monolayer arsenene/Hf (0001) interface; ML-r²SCAN+rVV10; unrelaxed work of separation W_sep: 3.54 J/m2
monolayer ZrSe3/PdBi2 interface; ML-r²SCAN+rVV10; unrelaxed work of separation W_sep: 0.64 J/m2
monolayer MoSSe (S side down)/NbN (100) interface; ML-r²SCAN+rVV10; unrelaxed work of separation W_sep: 1.33 J/m2
monolayer BiOBr on Bi(01-12); ML-r²SCAN+rVV10; unrelaxed work of separation W_sep: 0.25 J/m2
monolayer BiOBr/Sb (01-12) interface; ML-r²SCAN+rVV10; unrelaxed work of separation W_sep: 0.27 J/m2
monolayer SnO/Ir (110) interface; ML-r²SCAN+rVV10; unrelaxed work of separation W_sep: 2.95 J/m2
monolayer α-In2Se3 (tetrahedral In down)/ZrTe2 interface; ML-r²SCAN+rVV10; unrelaxed work of separation W_sep: 0.26 J/m2
monolayer PbI2/Ti2CCl2 interface; ML-r²SCAN+rVV10; unrelaxed work of separation W_sep: 0.19 J/m2
monolayer PtS2/As (01-12) interface; ML-r²SCAN+rVV10; unrelaxed work of separation W_sep: 0.37 J/m2
monolayer MoSe2/ZrN (100) interface; ML-r²SCAN+rVV10; unrelaxed work of separation W_sep: 1.13 J/m2
monolayer h-BN/As (01-12) interface; ML-r²SCAN+rVV10; unrelaxed work of separation W_sep: 0.29 J/m2
monolayer BiOCl on NiAl(110); ML-r²SCAN+rVV10; unrelaxed work of separation W_sep: 0.25 J/m2